Neural-network predictions for materials that may not exist

| compound | symmetry | system | functional | remark | result |
|---|---|---|---|---|---|
| amorphous Se0.39Ge0.31S0.3 | - | - | ML-HSE06 hybrid DFT | a learned potential made the glass | estimated Eg excluding tail states 2.6 eV |
| cubic Rb2Se (110) on a rhombohedral AgScO2 (01-12) substrate, coincidence cell 2 | - | - | ML-r²SCAN+rVV10 | this method failed a lab check | ideal work of separation 0.6 J/m2 |
| orthorhombic Ge2ON2 (110)/trigonal AlAsO4 (0001) junction | - | - | ML-r²SCAN+rVV10 with HSE06 band edges | - | hole barrier from Ge2ON2 into AlAsO4 1.4 eV |
| Ge0.78125Si0.21875/Si interface, coherently strained to (001)-oriented Si0.59Ge0.41 | - | - | ML-HSE06 + SOC | this method failed a lab check | electron barrier from Si0.21875Ge0.78125 into Si -0.6 eV |
| Pnma Sr2Ge(100) on P-1 Ca2V2O7(101) | - | - | ML-r²SCAN+rVV10 with HSE06 band edges | - | hole barrier from Sr2Ge into Ca2V2O7 4.0 eV |
| La2Ni3 deposited on Si (111), with segregated Sb | - | - | ML-r²SCAN with HSE06 band edges | this method failed a lab check | barrier height ΦBn 0.4 eV |
| Ni-Be-Zn compound NiBeZn | I4mm | - | ML-r2SCAN meta-GGA | - | enthalpy of formation -0.2 eV per atom |
| La6NiO2 | P21/c | - | ML-r2SCAN meta-GGA | - | enthalpy of formation -1.4 eV per atom |
| Sc-Fe-Pd compound ScFePd6 | Fm-3m | (111) surface | ML-RPBE | - | RPBE ΔE_ads(*O) 0.1 eV |
| cubic LaAlO3 (110)/cubic GaP (100) junction | - | - | ML-r²SCAN+rVV10 with HSE06 band edges | - | hole barrier from LaAlO3 into GaP -3.1 eV |
| TiAl(101) on Nb2C(0001) (anti-CdI2 structure) | - | - | ML-r²SCAN+rVV10 | this method failed a lab check | ideal work of separation 4.4 J/m2 |
| AgTaO3/YScO3 interface, coherently strained to (001)-oriented Ba0.5Ca0.5Hf0.75Ge0.25O3 | - | - | an ML model of a dielectric-dependent hybrid + SOC | this method failed a lab check | hole barrier from AgTaO3 into YScO3 0.6 eV |
| (32-3)-oriented Th2ScTi16Sb2N surface | P1 | - | ML-r2SCAN meta-GGA | - | work function 3.5 eV |
| MnPd8In2 | C2/m | (31-1) surface | ML-RPBE | - | RPBE ΔE_ads(*H) -0.4 eV |
| 1L-PtS2 supported on Td-MoTe2 | - | - | ML-r²SCAN+rVV10 with HSE06 band edges | this method failed a lab check | barrier height ΦBn 0.7 eV |
| Ti5Ge5W2O26 | P-1 | - | ML-r2SCAN meta-GGA | - | hole effective mass 3.2 m₀ |